Approximate values from a learned model for real and hypothetical materials (not calculations)

With ML-r2SCAN+rVV10, we obtain for the (100) facet of MgGe2B2O8 (P-1) an ionization energy of 8.1 eV. With ML-r2SCAN, we obtain for the (0001) facet of Ge3WN6 (P321) an ionization energy of 6.8 eV. Calculations on the (20-1) facet of Fe4Ge3O12 (C2/m) with ML-r2SCAN yield an ionization energy of 7.1 eV. With ML-r2SCAN+U+rVV10, we obtain for the (100) facet of CaMn6O8 (C2/m) an ionization energy of 4.0 eV. Calculations on the (01-14) facet of Hg3P8 (P-3m1) with ML-r2SCAN yield an ionization energy of 5.3 eV. Calculations on the (01-12) facet of NdAuO2 (R-3m) with ML-r2SCAN+U (remark: 4f levels left out) yield an ionization energy of 5.1 eV. With ML-r2SCAN, we obtain for the (010) facet of Cs3ReO5 (P2_1/c) an ionization energy of 3.8 eV. Calculations on the (210) facet of Ac2GaAlO6 (Fm-3m) with ML-r2SCAN yield an ionization energy of 5.5 eV. Calculations on the (210) surface of SrCr2O7 (P21/c) with ML-r2SCAN+U yield an ionization energy of 8.1 eV. With ML-r2SCAN, we obtain for the (010) facet of Zr15NbO32 (I222) an ionization energy of 4.0 eV. With ML-r2SCAN+rVV10, we obtain for the (001) facet of SiSe2 (P2_1/c) an ionization energy of 6.2 eV. With ML-r2SCAN, we obtain for the (10-10) facet of LaZn2SbN4 (P3_121) an ionization energy of 4.2 eV. Calculations on the (011) facet of CuZr2O5 (P2_12_12_1) with ML-r2SCAN+rVV10 yield an ionization energy of 5.9 eV. Calculations on the (0001) facet of Cs2Ge2O3 (R-3m) with ML-r2SCAN yield an ionization energy of 2.4 eV. With ML-r2SCAN, we obtain for the (101) facet of Ba7Li9U7SiN23 (P2_1/m) an ionization energy of 2.8 eV. Calculations on the (210) facet of RbBaAsO4 (Pnma) with ML-r2SCAN+rVV10 yield an ionization energy of 6.0 eV. Calculations on the (10-1) surface of Al(C4H8O2)Cl2·2H2O (P21/c) with ML-r2SCAN+rVV10 yield an ionization energy of 6.7 eV. Calculations on the (001) facet of Cs2Li2SiSe4 (P-1) with ML-r2SCAN+rVV10 yield an ionization energy of 3.7 eV. Calculations on the (100) facet of Li3Nd2(BO3)3 (P2_1/c) with ML-r2SCAN (remark: 4f levels left out) yield an ionization energy of 5.3 eV. With ML-r2SCAN, we obtain for the (001) facet of CuLa3P2Se2 (P-4m2) an ionization energy of 5.1 eV. Calculations on the (101) facet of Sc2Ga11B3N16 (P1) with ML-r2SCAN yield an ionization energy of 5.3 eV. With ML-r2SCAN, we obtain for the (100) surface of YScGa2O6 (P-1) an ionization energy of 6.7 eV. Calculations on the (011) surface of Au2GeO3 (P212121) with ML-r2SCAN yield an ionization energy of 6.4 eV. Calculations on the (21-31) facet of Mg3NbSe4 (R-3m) with ML-r2SCAN+rVV10 yield an ionization energy of 3.9 eV.